Rough figures, taken from calculations and perturbed at random

compound & system & functional & remark & transition level above valence band (+1/0) [eV] \\
\hline
monoclinic HfO2 & In on Hf's site next to Ti on Hf's site & approximate HSE06 & the host may rearrange around In_Hf–Ti_Hf(+1) & 0.13 \\